crystal  space group  case  functional  remark  result
δ-NbN(100)/rhombohedral GaBO$_{3}$(10-11) stack  -  -  ML-r2SCAN+rVV10  this method failed a lab check  work of separation 1.4 J/m²
yttrium iron oxide (Y$_{3}$FeO$_{6}$)  Cmc2$_{1}$  -  ML-r2SCAN+U  without LO-TO splitting  top optical phonon 665 cm-1
calcium hafnium manganese oxide (Ca$_{2}$HfMnO$_{6}$)  C2/c  -  ML-HSE06 hybrid DFT  -  electronic permittivity 4.8
Hf6Ta3Ti4Hg2B14  P1  -  ML-r2SCAN meta-GGA  -  estimated band gap 0.0 eV
NiPd$_{9}$Pt$_{2}$ intermetallic  P4/mmm  -  ML-r2SCAN meta-GGA  -  plasma frequency 5.5 eV
Sc$_{3}$Zr/HfO$_{2}$  -  -  ML-r2SCAN meta-GGA  a learned potential made the glass; this method failed a lab check  effective work function 3.4 eV
nickel vanadium oxide (Ni$_{2}$VO$_{4}$)  Cmmm  -  ML-r2SCAN+U  -  estimated band gap 1.2 eV
strontium yttrium fluoride (SrYF$_{5}$)  C2/c  lithium-on-strontium substitution  ML-r2SCAN with HSE06 band edges  further charges may be stable  transition level above valence band (0/-1) 2.5 eV
monolayer GaS on TaN(110)  -  -  ML-r2SCAN+rVV10  -  unrelaxed work of separation 2.8 J/m²
CrRhPt$_{2}$ intermetallic  I4/mmm  (1 1 0) facet  ML-r2SCAN meta-GGA  -  work function 4.7 eV
YScO$_{3}$/SrTiO$_{3}$ grown on PbTiO$_{3}$(001)  -  -  an ML model of a dielectric-dependent hybrid + SOC  this method failed a lab check  electron barrier from the first layer into the second -3.0 eV
Ge(SO$_{3}$)$_{2}$  P2$_{1}$/c  antimony-on-germanium substitution, Δμ at the growth limit of lowest defect ΔH$_{f}$  ML-r2SCAN with HSE06 band edges  further charges may be stable  formation energy with Fermi level in mid gap 1.6 eV
Zr$_{0.7}$N$_{0.3}$O$_{2.15}$ gate dielectric on Ge  -  -  ML-r2SCAN with hybrid band edges, after melting in r2SCAN  this method failed a lab check  electron barrier 1.8 eV
cesium manganese selenide (Cs$_{2}$MnSe$_{2}$)  Ibam  (1 0 0) facet  ML-r2SCAN+rVV10  -  ionization energy 2.6 eV
SmCl₂F  R3m  -  ML-HSE06 hybrid DFT  4f levels left out  estimated band gap 6.0 eV
Sr$_{2}$Ca$_{6}$Hf$_{9}$Ni$_{4}$S$_{32}$  Pbam  (0 4 1) facet  ML-r2SCAN meta-GGA  -  ionization energy 5.1 eV
I4/mcm CuAl2(211) on Fm-3m ZrO2(111)  -  -  ML-r2SCAN+rVV10  this method failed a lab check  work of separation 1.1 J/m²
RaMn2N2  I4/mmm  (100) surface  ML-r2SCAN meta-GGA  -  surface energy 0.9 J/m2
Ti2Al2Cu5GeN  C2/m  (11-3) surface  ML-r2SCAN meta-GGA  -  surface energy 1.5 J/m2
cubic Na$_{2}$S(111)/cubic K$_{2}$O(111), fit 2  -  -  ML-r2SCAN+rVV10 with HSE06 band edges  -  valence offset (film less substrate) -0.9 eV
Ca2Zn3Cr6SnIr9  P4/mmm  -  ML-r2SCAN meta-GGA  -  estimated band gap 0.0 eV
half-Heusler MgAgSb  -  (1 1 0) facet  ML-r2SCAN+rVV10  -  work function 4.2 eV
CaLa14Ge3Te7C14  C2/c  (31-1) surface  ML-r2SCAN meta-GGA  -  work function 3.0 eV
PaNiAg$_{4}$ intermetallic  Pmmn  -  ML-r2SCAN+rVV10  -  shear modulus 37 GPa